ML estimates (not first-principles results):

[ML-r2SCAN with HSE06's shift] Al0.92Ge0.08O1.54 glass (remark: a learned potential made the glass; this method failed a lab check): estimated Tauc gap = 5.06 eV
[an ML model of a dielectric-dependent hybrid+SOC] KTaO3/SrSn0.5Ti0.5O3 on Y0.5Bi0.5ScO3(001) (remark: this method failed a lab check): hole barrier from the first layer into the second = 0.16 eV
[ML-r2SCAN+rVV10] silicon strontium boron oxynitride glass (Sr/(Si+Sr+B) = 0.19, B/(Si+Sr+B) = 0.11, N/(N+O) = 0.11) (remark: a learned potential made the glass): Young's modulus = 67 GPa
[ML-r2SCAN] Zr9TiGa9Ru3Pt3 (R-3m, No. 166): plasma frequency = 2.16 eV
[ML-r2SCAN] SrCaSi (P-62m, No. 189): mean linear thermal expansion at 300 K = 14.4 ppm/K
[ML-r2SCAN] Ba2BeP2 (Ibam): formation energy = -1.08 eV per atom
[ML-r2SCAN] Mg2W2O7 (P21), neutral O vacancy, O-rich: formation energy = 5.20 eV
[ML-r2SCAN] Yb2Ti3Cr10Si5 (P1): mean linear thermal expansion at 300 K = 10.8 ppm/K